Properties predicted by machine learning

At the ML-r2SCAN+rVV10 level, CaBa<sub>2</sub>Sb<sub>2</sub> [Pnma, orthorhombic] (temperature: 300) shows a directionally averaged lattice thermal conductivity κ<sub>l</sub> at 300 K for a monoisotopic composition (Peierls–Boltzmann equation, r2SCAN) of 0.61 W/(m·K).

At the ML-r2SCAN+rVV10 level, SmOCl [R-3m, rhombohedral] (300 K) shows an isotopically pure κ<sub>ph</sub> of 10.5 W/(m·K).

At the ML-r2SCAN level, W<sub>2</sub>Li<sub>2</sub>O<sub>7</sub> [P-1, triclinic] shows a directionally averaged lattice thermal conductivity κ<sub>l</sub> at 300 K for a monoisotopic composition (Peierls–Boltzmann equation, r2SCAN) of 4.2 W/(m·K).

According to ML-r2SCAN, Ce<sub>3</sub>TeGaS<sub>7</sub> [P6<sub>3</sub>, hexagonal] (300 K) has an isotopically pure κ<sub>ph</sub> of 1.27 W/(m·K).